Learned estimates of DFT results for materials that may not exist (not calculations).

## amorphous Ge6Ga4Te32Se58
ML-r2SCAN+D3 results
remark: a learned potential made the glass
formation energy: 0.0 eV/atom

## La3Sc2InO9 in P21/c, #14
ML-hybrid DFT (HSE06) results
predicted band gap: 5.8 eV

## K3HBrCl in P21/m, #11, temp. 300 K
ML-r2SCAN+rVV10 results
isotopically pure lattice thermal conductivity: 1.1 W/(m K)

## Sc4YN5 in I4, #79
ML-hybrid DFT (HSE06) results
electronic permittivity: 8

## tetragonal WSi2(101) on a rhombohedral GeTe(11-20) substrate
ML-r2SCAN+rVV10 with HSE06 band edges results
remark: this method failed a lab check
electron barrier: 0.6 eV

## NaTl2InCl6 in C2/c, #15
ML-r2SCAN+rVV10 results
formation energy: -1.5 eV/atom

## monoclinic HfS3(001)/cubic InP(100) heterojunction
ML-r2SCAN+rVV10 with HSE06 band edges results
valence offset (film less substrate): -1.4 eV

## Sb(0001)/HfSiO4(100) interface
ML-r2SCAN+rVV10 with HSE06 band edges results
electron barrier: 2.7 eV

## amorphous As41Ga11Se48
ML-r2SCAN+D3 results
remark: a learned potential made the glass
predicted gap without tail states: 1.6 eV

## melt-quenched amorphous germanium-tellurium-selenium (33 at.% Ge, 30 at.% Te and 37 at.% Se)
ML-r2SCAN+rVV10 results
remark: a learned potential made the glass
Young's modulus: 20 GPa

## HgZn5Se3S3 in Pmm2, #25
ML-DFT (r2SCAN) results
mean lattice thermal conductivity with one isotope of each element at 300 K by the Boltzmann equation in r2SCAN: 4 W/(m K)

## two-layer Al2Te3 slab
ML-r2SCAN+rVV10 results
remark: this method failed a lab check
work of separation: 0.22 J/m²

## Y2Zr3Sn3Pd28 in C2/c, #15
ML-DFT (r2SCAN) results
resistivity at 300 K: 23 μΩ cm

## Fe(110) on La-ended La2SiO5(010) (X1 oxyorthosilicate structure)
ML-r2SCAN+rVV10 with HSE06 band edges results
electron barrier: 2.2 eV

## junction between InAs0.375P0.625 and GaAs on In0.25Al0.75As(001)
ML-HSE06 + spin-orbit coupling results
remark: this method failed a lab check
electron barrier from the first layer into the second: 0.2 eV

## C10H12INO6Se in P-1
ML-hybrid DFT (HSE06) results
predicted band gap: 3.9 eV

## melt-quenched amorphous Si26.8Y11.5O43.9N17.9
ML-DFT (r2SCAN) results
remark: a learned potential made the glass
formation energy: -2.6 eV/atom

## RuO2(110)–PtS2 monolayer interface
ML-r2SCAN+rVV10 results
unrelaxed work of separation: 0.4 J/m²

## Mn4Ni15Pd in P4/mmm, #123, (115) surface
ML-DFT (r2SCAN) results
adsorption energy of CH3 by r2SCAN: 0.4 eV

## LaPd2Al in P63/mmc, #194
ML-DFT (r2SCAN) results
plasma energy in r2SCAN: 4.9 eV

## Al0.75Ga0.25As0.6875Sb0.3125/GaAs on Al0.625Ga0.375P(110)
ML-HSE06 + spin-orbit coupling results
remark: this method failed a lab check
hole barrier from the first layer into the second: 0.2 eV

## Ba2MgBi2 in Cmc21, #36, Li(Ba)
ML-r2SCAN+rVV10 with HSE06 band edges results
remark: further charges may be stable
transition level above valence band (+1/0): 0.0 eV

## Hf(0001)/TaC(001) interface
ML-r2SCAN+rVV10 results
remark: this method failed a lab check
work of separation: 3.7 J/m²

## zinc thioaluminate in I-4, #82, Cr(Zn)
ML-hybrid DFT (HSE06) results
remark: further charges may be stable
transition level above valence band (0/-1): 3.0 eV

## Zn3TeO6 in C2/c
ML-DFT (r2SCAN) results
mean lattice thermal conductivity with one isotope of each element at 300 K by the Boltzmann equation in r2SCAN: 2.5 W/(m K)

## RbGaSeS in C2/c, #15
ML-DFT (r2SCAN) results
electron effective mass: 0.3 m_e

## melt-quenched amorphous Hf15.7Y15.3P8.2O32.2N28.5
ML-DFT (r2SCAN) results
remark: a learned potential made the glass
static dielectric constant: 19

## MgPt6Al in P4/mmm, #123
ML-DFT (r2SCAN) results
formation energy: -0.7 eV/atom

## junction between AgNbO3 and BiAlO3 on SrZrO3(001)
an ML model of a dielectric-dependent hybrid + spin-orbit coupling results
remark: this method failed a lab check
electron barrier from the first layer into the second: 0.2 eV

## amorphous HfO2/Nb3Sb interface
ML-DFT (r2SCAN) results
remark: a learned potential made the glass
unrelaxed work of separation: 1.2 J/m²

## ScZr3O in Pm-3m, #221, (111) surface
ML-BEEF-vdW, on RPBE's structures results
adsorption energy of H by BEEF-vdW: -1.0 eV

## melt-quenched amorphous hafnium-boron-nitrogen-oxygen (14 at.% Hf, 27 at.% B, 50 at.% N and 9 at.% O, 2.915 g/cm3)
ML-DFT (r2SCAN) results
remark: a learned potential made the glass
static dielectric constant: 11